Estimates, from a fitted model

For each compound: ML-estimated Debye characteristic temperature [kelvin]; ML-estimated modulus of rigidity [GPa]; ML-estimated heat conductivity [W/mK]; ML-estimated Young's modulus [GPa]; ML-estimated highest optical mode frequency [cm-1]
YCo₆Al₄Si₀.₇₅Ge₁.₂₅: 527 99 18.2 244 440
HfCo₃Ru₃F₂₂: 266 18.8 1.96 42.6 649
Nb₄.₅₇₉₂Ta₀.₁₉₀₈S₄: 385 76 10.3 198 407
BaSrPF (P4/nmm): 262 23.6 1.43 59 278
Fe₀.₉Pd₀.₁Sb₂S₄: 237 17.8 1.37 45.1 360
W₄.₅₅Re₀.₄₅Si₃: 406 131 11.7 343 481
Fe₃SiIr: 344 83 7.8 223 397
EuCo₂Ge₀.₈Si₁.₂: 311 63 19.1 157 383
IrC: 356 137 53 333 750
Ta₂Pd: 268 72 24.1 201 226
LaSn₃Nb₄O₁₂: 403 61 2.51 151 775
TmH4Cl3O11: 283 12.3 1.27 31.2 2132
Ce₂Pt₁₅Rh₃: 249 72 24.0 198 213
Ta0.34Nb0.66Si2: 624 153 21.5 362 408
La3Pd3Bi4: 187 27.1 1.46 75 162
Ta₂NiSe₀.₇₅S₄.₂₅: 255 30.8 3.67 78 413